Wherever a method is named below, the value is a machine-learned estimate of what it would give, not a calculation or measurement. Some random noise has been added.

According to ML-predicted r²SCAN, the dopant segregation energy (best interface site relative to the semiconductor interior, negative if the interface is preferred) for H at an interstitial site at the interface between Sr (fcc) and Ge(100) (remark: an idealized interface) equals -1.8 eV.
ML-predicted r²SCAN | one In atom in place of a host Si atom located at the Si(100)/Sc3Si5 boundary (remark: an idealized interface) | interface segregation energy | -1.5 eV
System: the Hf_i defect at the interface of SiGe(110) with an overlayer of TaC (remark: an idealized interface); functional: ML-predicted r²SCAN; dopant segregation energy (best interface site relative to the semiconductor interior, negative if the interface is preferred): -3.6 eV.
Using ML-predicted HSE, we find that the pairing energy for neutral pair from neutral constituents (isolated defects minus complex) for the W-Na pair (W_Ge–Na_i) in tetragonal germanium oxide is about 2.5 eV.
For W(110) on YAlO3(010) with S at a dose of 1.0e15 cm^-2 where the two meet (remark: not checked against measurements), the relaxed adhesion energy (work per area to split the interface, minimized over which surface keeps the impurity) at the ML-predicted r²SCAN level of theory is 0.4 J/m^2.
The ML-predicted HSE data give the pairing energy (> 0 is attractive) for neutral pair from neutral constituents for a complex of the Sc interstitial and Te substituting for O in monoclinic HfO$_2$ as 0.5 eV.
Here the binding energy E<sub>b</sub> (positive if bound) for neutral defects for P on Ga's site next to Sb on Ga's site in wurtzite GaN (P63mc) is given by ML-predicted HSE as about 0.6 eV.
[ML-predicted r²SCAN] The segregation energy per dopant atom for the ScPd2Ga (relaxed from COD 1523491)/Si(100) interface with a single Zr interstitial (remark: an idealized interface) is -1.8 eV.
For a W–Zr defect pair (W_Cu–Zr_i) in cuprite Cu2O, the pair binding energy (neutral pair from neutral constituents, positive means attraction) expected from ML-predicted HSE is about 1.0 eV.
Question: For Pb(001) on NiSi(111) with 10.6 O atoms per square nanometre trapped beneath the film (remark: not checked against measurements), what is the impurity-modified work of separation in ML-predicted r²SCAN? Answer: 0.6 J/m^2.
Next is Ag(111)/α-cristobalite-structured SiO2(101) with B at a coverage of 1/3 ML between film and substrate (remark: this method failed a lab check: a work of adhesion's change between two substrates), where ML-predicted r²SCAN+rVV10 puts the work of adhesion (energy per area to part the interface into relaxed surfaces, leaving the impurity where the energy is lower) at 0.5 J/m^2.
Turning to the N_{i}–Fe_{Ga} pair in InGaZnO4 (P2/m, #10, compositionally ordered alloy), the ML-predicted HSE E_bind for neutral defects (positive means attraction) amounts to 2.3 eV.
For a complex of vanadium incorporated on the Si sublattice and F incorporated on the Si sublattice in zinc blende SiGe (F4̄3m, ordered alloy), ML-predicted HSE gives the binding energy (positive if bound) for neutral pair from neutral constituents as 0.94 eV.
Turning to a boron atom occupying a germanium lattice site complexed with oxygen in an interstitial position (B_Ge–O_i) in zinc blende Si0.5Ge0.5 (F-43m, an ordered alloy), the ML-predicted HSE binding energy (positive if they attract) (between neutral defects) amounts to 0.93 eV.
If ML-predicted HSE is used for the chlorine-platinum pair (ClO–PtCe) in fluorite cerium dioxide, the resulting E_b (positive if bound) for neutral defects is about 2.05 eV.
Based on ML-predicted HSE, the E_bind (neutral defects, positive means attraction) for a pair made of substitutional C on the Si site and substitutional C on the N site (CSi–CN) in β-Si3N4 is estimated at about 1.7 eV.
At the ML-predicted HSE level, the binding energy (positive if they attract) (between neutral defects) for substitutional Se on the O site next to the S interstitial in ferroelectric orthorhombic hafnium oxide is 0.0 eV.
